# Surrogate-model predictions for real and hypothetical materials

[ML-r²SCAN] LaCoS3 [Pnma], (121) surface, from the bulk band edges: ionization energy = 5.2 eV
[ML-r²SCAN+rVV10] Ce (001)/MoN (10−11) (δ-MoN structure) stack (remark: this method failed a lab check): work of separation = 3.7 J/m²
[ML-r²SCAN+rVV10] amorphous K39La34Co15Hf12 oxynitride with 23% N (remark: a learned potential made the glass): Young's modulus = 53 GPa
[ML-r²SCAN+rVV10] MgErCsTe₃ [Cmcm]: bulk modulus = 22 GPa
[ML-r²SCAN] IrPdAs4 [P21/c], neutral As vacancy, As-rich: formation energy = 2.3 eV
[ML-r²SCAN+rVV10 with HSE06 band edges] CaZn2Sb2 [P-3m1], O on Sb's site (remark: further charges may be stable): transition level above valence band (0/-1) = 0.0 eV
[ML-r²SCAN+rVV10] P-3m1 MgBe2N2(10-11) on Pa-3 RuTe2(110), fit 2 (remark: this method failed a lab check): work of separation = 0.4 J/m²
[ML-r²SCAN] amorphous SiO2/HfO2 with an oxide layer of 75% Ra and 25% Al (remark: a learned potential made the glass; this method failed a lab check; the HfO2 is largely crystalline): threshold shift = -0.88 V
[ML-r²SCAN] amorphous SiO₂–HfO₂ dielectric stack incorporating a layer of Tm–Nd–O with cation fractions of 50% Tm and 50% Nd (remark: a learned potential made the glass; this method failed a lab check; the HfO2 is largely crystalline): threshold shift = -0.42 V
[ML-r²SCAN+rVV10 with HSE06 band edges] cubic HfW₂ (111) on top of monoclinic InGa₃N₄ (010) [wurtzite (11-20)] (remark: this method failed a lab check): electron barrier = 0.2 eV
[ML-HSE06] In₃₂As₃₁N [P-4n2]: predicted band gap = 0.2 eV
[ML-r²SCAN] CrN2 [P63/mmc]: hole mass = 0.6 m_e